Calculated results with some random noise added

| crystal | space group | system | method | remark | result |
|---|---|---|---|---|---|
| polar orthorhombic HfO2 | - | substitutional strontium on the hafnium sublattice paired with titanium replacing a hafnium atom | approximate HSE06 | the host may rearrange around Sr_Hf–Ti_Hf(0) | binding energy in the neutral charge state 0.45 eV |
| wurtzite GaN | - | Si occupying one Ga site next to O occupying one N site | approximate HSE06 | - | charge-neutral pair binding energy -0.99 eV |
| wurtzite AlN | - | empty N lattice site and Li at a site normally held by Al on neighbouring sites | approximate HSE06 | - | binding energy (positive if they attract) (Fermi level at the conduction band's bottom) -0.35 eV |
| HfZrO4 | Pc | nearest-neighbor pair of substitutional La on the Zr sublattice and La on the Hf site, an ordered alloy | approximate HSE06 | - | binding energy (positive if they attract) (between neutral defects) 1.29 eV |
| MgO | Fm-3m | first-neighbour pair formed by Ga occupying one Mg site and one N atom in place of a host O atom | approximate HSE06 | - | stabilization energy of the pair in Ga_Mg(-1) + N_O(-1) → Ga_Mg–N_O(-2) -0.04 eV |
| silicon | - | complex of an extra Si atom between lattice sites and Te occupying one Si site at nearest-neighbour separation | approximate HSE06 | the host may rearrange around Te_Si–Si_i(0) | binding energy (Fermi level at the valence band's top) -0.51 eV |
| monoclinic ZrO2 | - | Ga_Zr-Nb_Zr complex | approximate HSE06 | - | reaction energy gain for Ga_Zr(-1) + Nb_Zr(-1) → Ga_Zr–Nb_Zr(-2) 0.15 eV |
| beta-Ga2O3 | C2/m | complex of a Cl_O substitution and Zn replacing a Ga atom | approximate HSE06 | - | binding energy (positive if they attract) (Fermi level at mid-gap) 1.02 eV |
| SiGe, ordered as zinc blende (the real alloy is random) | - | As on the Si sublattice as a nearest neighbour of Sb occupying one Si site | approximate HSE06 | - | neutral binding energy -0.24 eV |
| 4H-SiC | - | C on Si's site next to a vacancy of Si | approximate HSE06 | C_Si–v_Si can rearrange into a lower defect; v_Si can rearrange into a lower defect | binding energy of the complex formed via C_Si(0) + v_Si(0) → C_Si–v_Si(0) 0.05 eV |
| HfSiO4 | I41/amd | nearest-neighbor pair of a Hf vacancy and Ti in place of one Hf atom | approximate HSE06 | the host may rearrange around Ti_Hf–v_Hf(+2); the host may rearrange around v_Hf(+2) | binding energy when E_F lies at the valence band's top 0.3 eV |
| anatase TiO2 | - | F on O's site next to F on O's site | approximate HSE06 | - | reaction energy gain for F_O(+1) + F_O(+1) → F_O–F_O(+2) -0.39 eV |
| α-Al2O3 | R-3c | complex of Ge replacing an Al atom and Hf at an Al site | approximate HSE06 | some electrons of Ge_Al–Hf_Al(-4) may be the host's own; Ge_Al–Hf_Al(-4) may not be converged; the host may rearrange around Ge_Al–Hf_Al(-4); some electrons of Ge_Al(-3) may be the host's own | binding energy (attraction positive) for Ge_Al(-3) + Hf_Al(-1) → Ge_Al–Hf_Al(-4) 1.65 eV |
| alpha-quartz SiO2 | - | nearest-neighbor pair of an oxygen vacancy and a germanium atom occupying a silicon site | approximate HSE06 | Ge_Si–v_O(+2) may not be converged | fixed-charge binding energy for Ge_Si(0) + v_O(+2) → Ge_Si–v_O(+2) 0.05 eV |
| β-Si3N4 | - | vacancy on the Si sublattice directly beside O at an interstitial site | approximate HSE06 | v_Si–O_i(-2) can rearrange into a lower defect; v_Si–O_i can rearrange into a lower defect; v_Si can rearrange into a lower defect; the host may rearrange around O_i(-2) | binding energy when E_F lies at mid-gap 0.92 eV |
| 2H-WSe2 | - | O on Se's site next to P on Se's site | approximate HSE06 | - | binding energy of the -1 complex 0.28 eV |